Estimated by a model fitted to DFT

We ran surrogate r²SCAN+rVV10 on LaScO3(100)/SrTiO3(110) and found that its ideal work of separation (W_sep) is 2.91 J m⁻².

When K2SnCl6(110)/Sr4As2O(001) is calculated with surrogate r²SCAN+rVV10, the ideal work of separation (W_sep) is 0.64 J m⁻².

We ran surrogate r²SCAN+rVV10 on Hf3Te2(001)/TbAs(100) and found that its ideal work of separation (W_sep) is 0.45 J m⁻².

We ran surrogate r²SCAN+rVV10 on the NbO(110) (niobium monoxide structure)/Pb(111) interface (remark: this method has passed no lab check, and failed one on pairs that react) and found that its separation work is 1.84 J m⁻².

We ran surrogate r²SCAN+rVV10 on AlAs(110)/BaSrTi2O6(110) [perovskite (100)] and found that its ideal work of separation (W_sep) is 1.11 J m⁻².

We ran surrogate r²SCAN+rVV10 on TmMg(110)/Sb2S3(101) (remark: this method failed a lab check: work of separation) and found that its ideal work of separation (W_sep) is 2.66 J m⁻².

We ran surrogate r²SCAN+rVV10 on Cu(110)/Pt3Ge2(100) and found that its ideal work of separation (W_sep) is 3.66 J m⁻².

When W2C(101)/Ti2InN(10-10) is calculated with surrogate r²SCAN+rVV10, the ideal work of separation (W_sep) is 2.56 J m⁻².

We ran surrogate r²SCAN+rVV10 on the TiSi2(111) (C49 structure)/Ta(110) interface (remark: this method has passed no lab check, and failed one on pairs that react) and found that its separation work is 3.94 J m⁻².

When P4/mmm TaRu(101) on I-42d AgAlTe2(110) is calculated with surrogate r²SCAN+rVV10 (remark: this method failed a lab check: work of separation), the ideal work of separation (W_sep) is 2.03 J m⁻².

When Im-3m Cr(111) on Pm-3m LaPd3(100) is calculated with surrogate r²SCAN+rVV10, the ideal work of separation (W_sep) is 3.95 J m⁻².

When TbMg(100)/ZrSi(111) is calculated with surrogate r²SCAN+rVV10, the ideal work of separation (W_sep) is 2.39 J m⁻².

We ran surrogate r²SCAN+rVV10 on Fd-3m LaRh2(100) on F-43m SiGe(110) (remark: this method failed a lab check: work of separation) and found that its ideal work of separation (W_sep) is 3 J m⁻².

When Mo2N(100)/SrZn2As2(10-11) is calculated with surrogate r²SCAN+rVV10 (remark: this method failed a lab check: work of separation), the ideal work of separation (W_sep) is 1.47 J m⁻².

We ran surrogate r²SCAN+rVV10 on Ag(111)/Cs(100) and found that its ideal work of separation (W_sep) is 0.8 J m⁻².

When Cmcm SrSn(010) on I-42d CuBS2(110) is calculated with surrogate r²SCAN+rVV10 (remark: this method failed a lab check: work of separation), the ideal work of separation (W_sep) is 0.76 J m⁻².

We ran surrogate r²SCAN+rVV10 on Y2BiO2(103)/CuBr(110) (remark: this method failed a lab check: work of separation) and found that its ideal work of separation (W_sep) is 0.65 J m⁻².

We ran surrogate r²SCAN+rVV10 on Cu(001) on MgF2(100) (rutile structure) (remark: this method failed a lab check: a work of adhesion's change between two substrates) and found that its separation work is 0.36 J m⁻².

When P63/mmc Co(10-10) on Pnma PtGe(001) is calculated with surrogate r²SCAN+rVV10, the ideal work of separation (W_sep) is 2.92 J m⁻².

When the ReB2(10−10) (rhenium diboride structure)/TiN(001) interface is calculated with surrogate r²SCAN+rVV10 (remark: this method has passed no lab check, and failed one on pairs that react), the separation work is 2.49 J m⁻².

We ran surrogate r²SCAN+rVV10 on P63/mmc WB2(0001) on P4/mmm FePt(101) and found that its ideal work of separation (W_sep) is 4.98 J m⁻².

When ScB2(10-11)/MnSb(10-11) is calculated with surrogate r²SCAN+rVV10, the ideal work of separation (W_sep) is 2.37 J m⁻².

When Pnma Ru2Si(100) on P63/mmc Mg(10-10) is calculated with surrogate r²SCAN+rVV10, the ideal work of separation (W_sep) is 3.36 J m⁻².

We ran surrogate r²SCAN+rVV10 on BaMoO3(110)/BiGaO3(001) (remark: this method failed a lab check: work of separation) and found that its ideal work of separation (W_sep) is 1.23 J m⁻².

We ran surrogate r²SCAN+rVV10 on NbGa3(001)/Ir(110) and found that its ideal work of separation (W_sep) is 4.87 J m⁻².

We ran surrogate r²SCAN+rVV10 on Pd(111)/Cu2SnTe3(121) and found that its ideal work of separation (W_sep) is 2.37 J m⁻².

When Ti2AlN(0001)/FeSn(0001) is calculated with surrogate r²SCAN+rVV10, the ideal work of separation (W_sep) is 4.48 J m⁻².

When P-6m2 WC(10-10) on I4/mmm RbAgO(110) is calculated with surrogate r²SCAN+rVV10 (remark: this method failed a lab check: work of separation), the ideal work of separation (W_sep) is 0.61 J m⁻².

When α-W(111)/Ti2AlC(0001) is calculated with surrogate r²SCAN+rVV10, the ideal work of separation (W_sep) is 4.32 J m⁻².

We ran surrogate r²SCAN+rVV10 on RuS2(100)/Cu3NbSe4(100) and found that its ideal work of separation (W_sep) is 1.07 J m⁻².

We ran surrogate r²SCAN+rVV10 on Al(111)/YSi(001) and found that its ideal work of separation (W_sep) is 1.71 J m⁻².

When NiB(010)/SrSe(100) is calculated with surrogate r²SCAN+rVV10 (remark: this method failed a lab check: work of separation), the ideal work of separation (W_sep) is 0.81 J m⁻².